Estimated by a model fitted to DFT

{"formula": "zinc-blende GaAs", "case": "1NN complex of the Li-on-Ga substitution with a single Fe atom replacing Ga", "xc": "surrogate HSE06", "complex binding energy with E_F at the conduction band's bottom [eV]": -0.61}
{"formula": "zinc-blende GaP", "sg": "F-43m", "case": "1NN complex of Cl on the P sublattice with the S-on-P substitution", "xc": "ML-predicted HSE06", "binding energy of the +3 complex [eV]": -0.6}
{"formula": "ZnSe", "sg": "F-43m", "case": "Ti migration by the vacancy mechanism, zinc-blende, on Zn's site, paired with a vacancy of Zn, charge 0", "xc": "ML-predicted r2SCAN", "activation energy for migration [eV]": 1.5}
{"formula": "crystalline InGaZnO4, with Ga and Zn ordered in rows", "case": "Si on the Ga sublattice with Ge occupying one Ga site as its nearest neighbour", "xc": "ML-estimated HSE06", "neutral-state association energy [eV]": -0.3}
{"formula": "BN", "sg": "F-43m", "case": "lutetium atom occupying a boron site beside aluminum in place of one boron atom", "xc": "ML-predicted HSE06", "binding energy (positive if they attract) (Al_B(0) + Lu_B(+1) → Al_B–Lu_B(+1)) [eV]": 0.15}
{"formula": "SnO2", "sg": "P42/mnm", "case": "+1 state of interstitial Br atoms, rutile", "xc": "ML-predicted HSE06", "kinetic barrier to long-range diffusion [eV]": 0.53}
{"formula": "GaSb-I", "case": "complex of interstitial Li and the As-on-Sb substitution at nearest-neighbour separation", "xc": "ML-HSE06", "reaction energy gain for As_Sb(0) + Li_i(+1) → As_Sb–Li_i(+1) [eV]": -0.03}
{"formula": "bixbyite In2O3", "case": "cobalt interstitial beside magnesium at an indium site", "xc": "ML-estimated HSE06", "remark": "shallow levels aren't counted", "+1/0 level relative to the VBM [eV]": 2.52}
{"formula": "β-Ga2O3", "sg": "C2/m", "case": "Ag on Ga's site next to interstitial Ga", "xc": "ML-predicted HSE06", "remark": "shallow levels aren't counted", "+2/+1 thermodynamic level (from VBM) [eV]": 0.8}
{"formula": "hexagonal SiC", "sg": "P63mc, No. 186", "case": "vanadium interstitial migration, 4H, q=+1", "xc": "ML-predicted r²SCAN", "migration barrier [eV]": 3.11}
{"formula": "HfO2", "sg": "P21/c", "case": "+3 state of P(O) diffusing via V(O), monoclinic", "xc": "ML-estimated r2SCAN", "migration barrier [eV]": 2.3}
{"formula": "zinc-blende InP", "sg": "F-43m", "case": "N_i interstitial beside As on the In site", "xc": "surrogate HSE06", "remark": "shallow levels aren't counted", "+1/0 level relative to the VBM [eV]": 1.1}
{"formula": "β-Si3N4", "case": "B on Si's site next to Se on N's site", "xc": "ML-predicted HSE06", "fixed-charge binding energy (q = 0) [eV]": 1.69}
{"formula": "2H-WS2", "sg": "P63/mmc", "case": "Na on W's site next to Si on W's site", "xc": "ML-HSE06", "binding energy (Fermi level at mid-gap) [eV]": 0.7}
{"formula": "rhombohedral LaAlO3", "case": "Si on the Al sublattice directly beside an extra Cl atom between lattice sites", "xc": "estimated HSE06", "remark": "shallow levels aren't counted", "thermodynamic +3/+2 level above the valence band [eV]": 0.18}
{"formula": "Al2O3", "case": "C_O-V_O pair [+2], θ-phase", "xc": "surrogate r2SCAN", "migration barrier [eV]": 2.78}
{"formula": "rutile GeO2", "sg": "P42/mnm", "case": "nearest-neighbor pair of interstitial iron and substitutional selenium on the oxygen sublattice", "xc": "surrogate HSE06", "stabilization energy of the pair in Se_O(0) + Fe_i(+2) → Se_O–Fe_i(+2) [eV]": 0.38}
{"formula": "Rh", "sg": "Fm-3m", "case": "Se_Rh-V_Rh pair, fcc", "xc": "surrogate r2SCAN", "migration enthalpy [eV]": 1.51}
{"formula": "ZnO", "sg": "P63mc", "case": "vacancy-mediated In_Zn (V_Zn partner), q = -1, wurtzite", "xc": "ML-estimated r2SCAN", "energy barrier for diffusion (excluding formation) [eV]": 1.18}
{"formula": "HfZrO4", "sg": "Pc", "case": "C on the Zr site next to an extra, interstitial Cu atom, an ordered alloy", "xc": "ML-estimated HSE06", "remark": "shallow levels aren't counted", "charge transition level (+1/-1) below the conduction band minimum [eV]": 1.62}
{"formula": "wurtzite BeO", "case": "magnesium replacing a beryllium atom beside fluorine at an oxygen site", "xc": "ML-predicted HSE06", "binding energy (positive if they attract) (F_O(+1) + Mg_Be(0) → F_O–Mg_Be(+1)) [eV]": 0.35}
{"formula": "w-AlN", "case": "complex of Zn substituting for Al and substitutional Fe on the Al site at nearest-neighbour separation", "xc": "ML-estimated HSE06", "neutral binding energy [eV]": 0.34}
{"formula": "hexagonal La2O3", "case": "nearest-neighbor pair of an extra, interstitial H atom and Sn replacing a La atom", "xc": "ML-estimated HSE06", "binding energy (positive if they attract) (between neutral defects) [eV]": 3.42}
{"formula": "tetragonal ZrO2", "case": "interstitial Mo atom with charge +3", "xc": "ML-estimated r2SCAN", "migration enthalpy [eV]": 2.42}